Estimated by a model fitted to DFT

When rhombohedral NaHoS2(10-14)/cubic PtP2(100) is calculated with ML-predicted r²SCAN+rVV10, the separation work is 1.06 J m-2.
We ran ML-predicted r²SCAN+rVV10 on hexagonal SrCuAs(10-10)/cubic KCl(100) and found that its separation work is 0.43 J m-2.
We ran ML-predicted r²SCAN+rVV10 on fcc Ag(111)/orthorhombic LiB3O5(100) (remark: this method failed a lab check: work of separation) and found that its separation work is 0.51 J m-2.
When a film of Li(110) on B-type pentoxide-type Ta2O5(100) is calculated with ML-predicted r²SCAN+rVV10 (remark: this method failed a lab check: a work of adhesion's change between two substrates), the ideal work of separation (W_sep) is 1.57 J m-2.
When cubic YH2(111)/cubic Cu3Au(100) is calculated with ML-predicted r²SCAN+rVV10, the separation work is 2.08 J m-2.
We ran ML-predicted r²SCAN+rVV10 on cubic Sc3InN(110)/cubic CoGa(110) and found that its separation work is 2.3 J m-2.
We ran ML-predicted r²SCAN+rVV10 on tetragonal TiAl3(112)/orthorhombic LaRh(010) and found that its separation work is 2.05 J m-2.
We ran ML-predicted r²SCAN+rVV10 on Cmcm YSi(010) on P4/mmm NbIr(101) and found that its separation work is 2.58 J m-2.
We ran ML-predicted r²SCAN+rVV10 on cubic YH2(111)/monoclinic TaTe2(20-1) and found that its separation work is 1.38 J m-2.
We ran ML-predicted r²SCAN+rVV10 on Cmmm Ta5B6(010) on P21/c TaON(100) (remark: this method failed a lab check: work of separation) and found that its separation work is 1.81 J m-2.
When Cmcm SrSn(001) on P63/mmc Os(10-11) is calculated with ML-predicted r²SCAN+rVV10, the separation work is 2.57 J m-2.
When Pm-3m Na3OCl(110) on F-43m AlP(110) is calculated with ML-predicted r²SCAN+rVV10, the separation work is 0.45 J m-2.
We ran ML-predicted r²SCAN+rVV10 on Pnnm RuP2(010) on R-3 MgPdF6(0001) and found that its separation work is 2.48 J m-2.
We ran ML-predicted r²SCAN+rVV10 on tetragonal YSi2(001)/orthorhombic V3B4(001) and found that its separation work is 3.96 J m-2.
When a film of Cu(111) on α-MoB-type MoB(110) is calculated with ML-predicted r²SCAN+rVV10 (remark: this method has passed no lab check, and failed one on pairs that react), the ideal work of separation (W_sep) is 3.48 J m-2.
When Pm-3m TmTl(100) on Pca21 HfO2(100) is calculated with ML-predicted r²SCAN+rVV10 (remark: this method failed a lab check: work of separation), the separation work is 2.87 J m-2.
We ran ML-predicted r²SCAN+rVV10 on I4/mmm In(001) on Pm-3m LaSn3(100) and found that its separation work is 1.43 J m-2.
When Be(0001) on S-ended Ti2SC(0001) (211 MAX structure) is calculated with ML-predicted r²SCAN+rVV10 (remark: this method has passed no lab check, and failed one on pairs that react), the ideal work of separation (W_sep) is 1.5 J m-2.
We ran ML-predicted r²SCAN+rVV10 on Fd-3m NdPt2(110) on Fm-3m Rb2Se(110) (remark: this method failed a lab check: work of separation) and found that its separation work is 1.09 J m-2.
When rhombohedral InSe(0001)/orthorhombic Rb2PtS2(001) is calculated with ML-predicted r²SCAN+rVV10, the separation work is 0.32 J m-2.
We ran ML-predicted r²SCAN+rVV10 on cubic DyH2(111)/rhombohedral SnSb2Te4(0001) (remark: this method failed a lab check: work of separation) and found that its separation work is 0.95 J m-2.
We ran ML-predicted r²SCAN+rVV10 on Cmcm NbB(001) on I41/amd ScVO4(100) (remark: this method failed a lab check: work of separation) and found that its separation work is 1.49 J m-2.
We ran ML-predicted r²SCAN+rVV10 on tetragonal BaTiO3(100)/cubic AlP(100) and found that its separation work is 1.88 J m-2.
We ran ML-predicted r²SCAN+rVV10 on R-3m Y2C(10-14) on P213 PdGa(110) and found that its separation work is 2.48 J m-2.
When orthorhombic CaAg(001)/α-Pa(101) is calculated with ML-predicted r²SCAN+rVV10, the separation work is 2.04 J m-2.
When antiperovskite Sr3BiN(100)/tetragonal SrMoO4(112) is calculated with ML-predicted r²SCAN+rVV10, the separation work is 0.86 J m-2.
When β′-NbRu(101)/WC-type ZrTe(10-10) is calculated with ML-predicted r²SCAN+rVV10, the separation work is 1.98 J m-2.
We ran ML-predicted r²SCAN+rVV10 on Cmcm HfGe2(021) on F-43m CdS(110) (remark: this method failed a lab check: work of separation) and found that its separation work is 0.65 J m-2.
When P63/mmc Ta2GaC(0001) on P31c Si3N4(10-10) is calculated with ML-predicted r²SCAN+rVV10 (remark: this method failed a lab check: work of separation), the separation work is 3.56 J m-2.
We ran ML-predicted r²SCAN+rVV10 on I4/mcm Zr2Ni(110) on Fddd RuAl2(001) (remark: this method failed a lab check: work of separation) and found that its separation work is 3.45 J m-2.
We ran ML-predicted r²SCAN+rVV10 on tetragonal Nb3Si2(100)/TiSi2(010) (Fddd) and found that its separation work is 3.57 J m-2.
When cubic ZnS(111)A/trigonal Sm2O2S(0001) is calculated with ML-predicted r²SCAN+rVV10, the separation work is 0.81 J m-2.